Estimated by a model fitted to DFT

ML-r2SCAN+rVV10 gives F-43m AlAs(110) on P-4m2 HgCdTe2(100) [zincblende (110)] a work of separation of 0.58 J m⁻².
ML-r2SCAN+rVV10 gives Rh(111) on a HfSi(210) substrate (remark: this method has passed no lab check, and failed one on pairs that react) a work of separation of 4.6 J m⁻².